Estimates from a network trained on simulations:

We ran ML-DFT-r2SCAN on rhombohedral HfTi3GaAs2Pt (R3m) and found that its formation energy is -0.94 eV per atom.
We ran ML-DFT-r2SCAN on tetragonal ScCoGe3Pd4Rh (P-4c2) and found that its predicted band gap is 0.00 eV.